Estimates for ideal, clean interfaces

P4/nmm CaHCl(001)/F-43m GaP(110) interface by ML-r2SCAN+rVV10 -> work of separation (WoS) 0.27 J m⁻²
R-3m Ti5Al2C3(0001)/R-3m TlBiTe2(0001) interface by ML-r2SCAN+rVV10 (remark: this method failed a lab check: work of separation) -> work of separation (WoS) 2.3 J m⁻²
Cmcm ZrSi2(001)/P6/mmm LaCu2(0001) interface by ML-r2SCAN+rVV10 -> work of separation (WoS) 2.88 J m⁻²
I-4 Cu2ZnSnS4(100)/P2_1/m ZrSe3(001) interface by ML-r2SCAN+rVV10 -> work of separation (WoS) 0.19 J m⁻²
I-4 Ni3P(100)/Fm-3m Ag(100) interface by ML-r2SCAN+rVV10 -> work of separation (WoS) 2.28 J m⁻²
P4/mmm MnIr(101) on P63/mmc Re(10-11) by ML-r2SCAN+rVV10 -> work of separation (WoS) 4.99 J m⁻²
Ti2N(110) (anti-rutile type)–CoAl(110) interface by ML-r2SCAN+rVV10 (remark: this method has passed no lab check, and failed one on pairs that react) -> interfacial cleavage energy 3.2 J m⁻²
Cmcm CaAg(001)/P6/mmm ScB2(11-20) interface by ML-r2SCAN+rVV10 -> work of separation (WoS) 2.36 J m⁻²
Ga2O3(0001) (corundum structure)–Re(0001) interface by ML-r2SCAN+rVV10 (remark: this method failed a lab check: a work of adhesion's change between two substrates) -> interfacial cleavage energy 1.44 J m⁻²
P6_3/mmc AuSn(10-10)/Fm-3m Cu(110) interface by ML-r2SCAN+rVV10 -> work of separation (WoS) 2.24 J m⁻²
Fm-3m ThSe(100) on P4/nmm BaHfN2(001) by ML-r2SCAN+rVV10 (remark: this method failed a lab check: work of separation) -> work of separation (WoS) 1.21 J m⁻²
Im-3m Li(111)/P6_3/mmc Ti3SiC2(0001) interface by ML-r2SCAN+rVV10 -> work of separation (WoS) 2.48 J m⁻²
I4/m Ti5Te4(110)/P-3m1 TiS2(0001) interface by ML-r2SCAN+rVV10 (remark: this method failed a lab check: work of separation) -> work of separation (WoS) 0.72 J m⁻²
Fm-3m Ir(100)/P4/mmm FePt(100) interface by ML-r2SCAN+rVV10 -> work of separation (WoS) 5.78 J m⁻²
ZrO2(210) (polar orthorhombic hafnia structure)–Cu(001) interface by ML-r2SCAN+rVV10 (remark: this method failed a lab check: a work of adhesion's change between two substrates) -> interfacial cleavage energy 1.17 J m⁻²
P-3m1 PtTe2(0001) on R-3m BaGeF6(11-20) by ML-r2SCAN+rVV10 (remark: this method failed a lab check: work of separation) -> work of separation (WoS) 0.21 J m⁻²
P6_3/mmc Mg(0001)/I4_1/amd ThCl4(101) interface by ML-r2SCAN+rVV10 (remark: this method failed a lab check: work of separation) -> work of separation (WoS) 0.17 J m⁻²
MgO(001) (rock salt type)–AgMg(110) interface by ML-r2SCAN+rVV10 (remark: this method failed a lab check: a work of adhesion's change between two substrates) -> interfacial cleavage energy 0.55 J m⁻²
Fm-3m Cu(110)/Pm-3m K3AuO(100) interface by ML-r2SCAN+rVV10 (remark: this method failed a lab check: work of separation) -> work of separation (WoS) 1.02 J m⁻²
Fm-3m Pb(111)/Fm-3m ThP(100) interface by ML-r2SCAN+rVV10 -> work of separation (WoS) 0.98 J m⁻²
I4/mmm Sr4P2O(101)/P4_2/mnm CoF2(100) interface by ML-r2SCAN+rVV10 -> work of separation (WoS) 1.26 J m⁻²
R-3c LaAlO3(10-14) on Fm-3m NaBr(110) by ML-r2SCAN+rVV10 -> work of separation (WoS) 0.54 J m⁻²
Fd-3m YPt2(100)/I4/mmm WSi2(110) interface by ML-r2SCAN+rVV10 -> work of separation (WoS) 3.36 J m⁻²
Fm-3m YSe(100)/P6_3/mmc Ta2AlC(0001) interface by ML-r2SCAN+rVV10 -> work of separation (WoS) 2.14 J m⁻²